Approximate values from a learned model for possibly hypothetical materials (not simulated directly).

According to ML-r²SCAN+rVV10, bilayer InSe2Br (remark: this method failed a lab check) has a reversible work of separation per unit interface area of 0.249 J m⁻². At the ML-HSE06 with spin–orbit coupling level, the InGaAs (In content 43.75%)/AlGaSb (Al content 68.75%) interface on a (110) ZnSe0.5Te0.5 substrate (remark: this method failed a lab check) shows a CBO (Al0.6875Ga0.3125Sb − In0.4375Ga0.5625As) of 0.76 eV. According to ML-r²SCAN+rVV10, La8GeP3S3 [P4/mmm] has a shear modulus of elasticity of 42.4 GPa. At the ML-DFT (r2SCAN) level, glassy Si–Ca–B–Al–O–N (18.7 at.% Si, 11 at.% Ca, 7.6 at.% B, 5.1 at.% Al, 38 at.% O and 19.6 at.% N) (remark: a learned potential made the glass) shows a low-frequency dielectric constant of 8.3.